{"compound": "1L PbI2 contacted by ZrSiSe", "method": "ML-r2SCAN+rVV10 with HSE06 band edges", "remark": "this method failed a lab check", "Φ_Bn [eV]": 0.70}
{"compound": "1L MoSSe (Se side down) contacted by Pb(100)", "method": "ML-r2SCAN+rVV10 with HSE06 band edges", "remark": "this method failed a lab check", "Φ_Bn [eV]": 0.64}
{"compound": "monolayer PtTe2 on ZrN(100)", "method": "ML-r2SCAN+rVV10 with HSE06 band edges", "remark": "this method failed a lab check", "Φ_Bn [eV]": 0.60}
{"compound": "1L GaSe contacted by NiTe2", "method": "ML-r2SCAN+rVV10 with HSE06 band edges", "remark": "this method failed a lab check", "Φ_Bn [eV]": 1.18}
{"compound": "1L ZrS3 contacted by V(110)", "method": "ML-r2SCAN+rVV10 with HSE06 band edges", "remark": "this method failed a lab check", "Φ_Bn [eV]": 0.01}
{"compound": "1L WSe2 contacted by CoSi2(110)", "method": "ML-r2SCAN+rVV10 with HSE06 band edges", "remark": "this method failed a lab check", "Φ_Bn [eV]": 0.86}
{"compound": "1L MoSSe (S side down) contacted by VS2", "method": "ML-r2SCAN+rVV10 with HSE06 band edges", "remark": "this method failed a lab check", "Φ_Bn [eV]": 1.11}
{"compound": "1L PbI2 contacted by RuAl(110)", "method": "ML-r2SCAN+rVV10 with HSE06 band edges", "remark": "this method failed a lab check", "Φ_Bn [eV]": 0.72}